compound & symmetry & system & theory & remark & result \\
\hline
Si4O7 & C2/c & interstitial Na & an ML model of the study of a defect (r2SCAN, against HSE06's band edges, with one trapped carrier's self-interaction removed) & further charges may be stable & defect's formation energy in mid-gap, under the growth that favours it 0.81 eV \\
CaPt3Si & I4mm & - & ML-r²SCAN & - & plasma frequency 3.94 eV \\
NbGe$_2$/ZnTe(001) Schottky junction & - & - & ML-r²SCAN & - & interface energy 1.20 J/m² \\
HgIn4P4S & P4/mmm & - & ML-r2SCAN and r2SCAN+rVV10 & - & static dielectric constant 15.2 \\
AgTaO$_3$/LaGaO$_3$, coherently strained to (001)-oriented BaTiO$_3$ & - & - & an ML model of a dielectric-dependent hybrid with spin–orbit coupling & this method failed a lab check & electron barrier from the first layer into the second 1.60 eV \\
Ga$_3$Te$_2$S & Cm, #8 & - & ML-r2SCAN+rVV10 & without LO-TO splitting & highest zone-center phonon 342 cm-1 \\
LaGe$_5$N$_5$O$_4$ & P1, #1 & neutral missing La atom, La-rich & ML-r²SCAN & - & formation energy 12.77 eV \\
Co$_2$Si/c-BN(001) Schottky junction & - & - & ML-r2SCAN with HSE06 band edges & this method failed a lab check & electron barrier 3.47 eV \\
C$_9$H$_{18}$N$_4$O$_2$ & P$\bar{1}$, #2 & - & ML-r2SCAN+rVV10 & - & estimated band gap 4.51 eV \\
TmPt$_2$Ge$_2$ & C2/m, #12 & - & ML-r2SCAN+rVV10 & 4f levels left out & estimated band gap 0.00 eV \\
In0.1875Ga0.8125Sb/In0.75Al0.1875Ga0.0625As0.6875Sb0.3125 on GaSb(001) & - & - & ML-HSE06 with spin–orbit coupling & this method failed a lab check & electron barrier from the first layer into the second -0.46 eV \\
glassy In$_{30.5}$Ca$_{11.9}$O$_{57.6}$ & - & - & ML-r2SCAN+rVV10 & a learned potential made the glass & formation energy -2.09 eV/atom \\
NbRh/AlGaN$_2$(0001) Schottky junction & - & - & ML-r²SCAN & - & interface energy 0.65 J/m² \\
Na$_3$Li$_4$Ag$_8$Au$_3$O$_{12}$ & Cm, #8 & - & ML-r²SCAN & - & shear modulus 21.2 GPa \\
LaGa$_3$O$_6$ & P6$_3$/mmc, #194 & temperature: 300 & ML-r²SCAN & - & mean lattice thermal conductivity with one isotope of each element at 300 K by the Boltzmann equation in r2SCAN 6.7 W/(m K) \\
Ca$_3$Zn$_6$Si$_4$TeO$_{20}$ & C2/m, #12 & - & ML-r²SCAN & - & electronic permittivity 3.22 \\